Approximate values from a learned model (not simulated directly):

| compound | symmetry | functional | reflectance at a wavelength of 450 nm [%] |
|---|---|---|---|
| CrRh6Al5 | C2/m | ML-r2SCAN | 48 |
| CaPdSi2 | Pmmn, No. 59 | ML-r2SCAN | 43 |
| AsGeTh2 | R-3m, No. 166 | ML-r2SCAN | 40 |
| Fe2Pt19Sr15 | R3, No. 146 | ML-r2SCAN | 45 |
| Ti3V3Pt2 | Pmm2 | ML-r2SCAN | 57 |
| HfOsP | Pnma | ML-r2SCAN | 48 |
| Al5MgPt2 | Immm, No. 71 | ML-r2SCAN | 58 |
| Cu8Sr3Zr | P3m1, No. 156 | ML-r2SCAN | 51 |